formula, method, remark, result
amorphous Ge42Te29Se18Sb11, ML-r2SCAN+D3, a learned potential made the glass, predicted gap without tail states 1.07 eV
"amorphous Al2O3-SiO2-SrO (37 mol% Al2O3 and 9.6 mol% SrO, balance SiO2)", ML-r²SCAN, a learned potential made the glass, predicted gap with tail states 4.39 eV
amorphous Si50Ta41Al9 oxynitride with 20% N, ML-HSE, a learned potential made the glass, predicted gap with tail states 3.66 eV
amorphous S51As31Se18, ML-r2SCAN+D3, a learned potential made the glass, predicted gap without tail states 1.95 eV
amorphous Y0.91Sr0.09OxNy (N/(N+O) = 0.35), ML-HSE, a learned potential made the glass, predicted gap with tail states 3.04 eV
amorphous As36Se34Te16Ga14, ML-HSE, a learned potential made the glass, predicted gap without tail states 1.76 eV
amorphous Si13As14S73, ML-r2SCAN+D3, a learned potential made the glass, predicted gap without tail states 2.47 eV
amorphous Se32Sb26Ge21Te21, ML-HSE, a learned potential made the glass, predicted gap without tail states 1.51 eV
amorphous Si52Y38Ti10 oxynitride with 23% N, ML-HSE, a learned potential made the glass, predicted gap with tail states 3.65 eV
amorphous Ga57Si43, ML-HSE, a learned potential made the glass, predicted gap without tail states 2.05 eV
amorphous Te71Ge17Ga12, ML-r2SCAN+D3, a learned potential made the glass, predicted gap without tail states 0.94 eV
amorphous S45Se29As26, ML-r2SCAN+D3, a learned potential made the glass, predicted gap without tail states 1.90 eV